## junction between β-In0.5Ga1.5O3 and β-Al1.25In0.5Ga0.25O3 on a (010) β-Ga2O3 substrate
an ML model of a dielectric-dependent hybrid + spin-orbit coupling results
remark: this method failed a lab check
CBM of the second layer relative to the first layer: 0.92 eV

## TeNi6P4 (P-6m2), (11-20) surface
ML-r2SCAN results
surface formation energy: 0.72 J/m^2

## ML WSi2N4 supported on Td-MoTe2
ML-r2SCAN+rVV10 results
work of separation without relaxation: 0.27 J/m^2

## RhBS (Pca21)
ML-r2SCAN results
remark: without LO-TO splitting
maximum zone-center phonon frequency (no LO-TO splitting): 729 cm-1

## EuGd8Mn3Te16 (P-1)
ML-r2SCAN+rVV10 results
mean κ_lat at room temperature with no phonon–isotope scattering (r2SCAN phonon BTE): 1.05 W/(m K)

## Hf0.46Si0.29Y0.25OxNy glass (N/(N+O) = 0.22)
ML-r2SCAN with HSE06's shift results
remark: a learned potential made the glass; this method failed a lab check
predicted optical band gap (Tauc): 4.26 eV

## Hf0.72Si0.28OxNy glass (N/(N+O) = 0.33)
ML-r2SCAN results
remark: a learned potential made the glass
static k value: 17.2

## In3AsSe2 (Immm)
ML-r2SCAN results
free-carrier plasma frequency: 5.70 eV

## Al2Li4S11(101) slab (C2)
ML-r2SCAN results
surface formation energy: 0.24 J/m^2

## P4/nmm LaSF(001) on I-4 Cu2ZnSnS4(001)
ML-r2SCAN+rVV10 with HSE06 band edges results
VBM of the film relative to the substrate: -1.49 eV

## AlAu3 (Fm-3m), point defect V_Al^{0}, Al-rich conditions
ML-r2SCAN results
ΔE_f: 1.00 eV

## junction between In0.25Al0.75P and Al0.875Ga0.125As0.8125P0.1875 on a (001) GaAs substrate
ML-HSE06 + spin-orbit coupling results
remark: this method failed a lab check
VBM of the first layer relative to the second layer: -0.28 eV

## Ga(010) on Ca-ended CaZrO3(010) (orthorhombic perovskite structure)
ML-r2SCAN+rVV10 with HSE06 band edges results
Schottky barrier Φ_n: 1.63 eV

## AlP/Al0.25Ga0.75As0.8125Sb0.1875 on GaAs(110)
ML-HSE06 + spin-orbit coupling results
remark: this method failed a lab check
CBM of the second layer relative to the first layer: 0.43 eV

## PdAuCuNi (F-43m)
ML-r2SCAN results
free-carrier plasma frequency: 4.93 eV

## Mn7GeO16 (Immm)
ML-r2SCAN results
average linear thermal expansion coefficient at room temperature: 5.0 ppm/K

## cubic NaCl(100)/tetragonal SnO2(100) heterojunction
ML-r2SCAN+rVV10 with HSE06 band edges results
VBM of the film relative to the substrate: 0.50 eV

## amorphous As67Te33
ML-r2SCAN+D3 results
remark: a learned potential made the glass
ΔE_f: 0.12 eV per atom

## Bi2Mn2K (P-3m1), 300 K
ML-r2SCAN+rVV10 results
κ_lat without phonon-isotope scattering: 2.73 W/(m K)

## Sn3Pt2Al3 (Cm), point defect V_Pt^{0}, Pt-rich conditions
ML-PBEsol results
ΔE_f: 2.89 eV

## CdAl2O7Fe2(10-14) slab (R32)
ML-r2SCAN results
E_vac − E_VBM: 6.36 eV

## V3Ra5O12F (P63/m)
ML-r2SCAN+D4 results
rigidity modulus: 26.0 GPa

## HgAg2SiSe4(112) slab (I-4), from the bulk band edges
ML-HSE06 results
E_vac − E_VBM: 6.19 eV

## RhNbCa2 (P4/mmm)
ML-r2SCAN results
free-carrier plasma frequency: 3.67 eV

## PtIrSrGe2 (P4/nmm)
ML-HSE06 results
predicted bandgap: 0.00 eV

## Fe5P6TeO24 (P1), point defect O_i, growth conditions giving the lowest defect formation energy
ML-r2SCAN with HSE06 band edges results
remark: further charges may be stable
formation energy with the Fermi level at midgap: 1.65 eV

## Pt2Sr3 (P4/mbm)
ML-r2SCAN results
predicted bandgap: 0.00 eV

## C6H24Br2N4O2 (P21/c)
ML-r2SCAN+rVV10 results
effective mass of a hole (m*_h): 7.7 m₀

## CsPoO3 (Pm-3m)
ML-r2SCAN results
rigidity modulus: 79 GPa

## Ti5Y(21-30) slab (P-62m)
ML-RPBE results
E_ad of O using RPBE: -3.40 eV

## In0.8125Ga0.1875As0.1875P0.8125/In0.5Al0.125Ga0.375As on InP(001)
ML-HSE06 + spin-orbit coupling results
remark: this method failed a lab check
CBM of the second layer relative to the first layer: -0.13 eV

## Cu2Y3Si3 (Cmcm)
ML-r2SCAN results
incompressibility: 96 GPa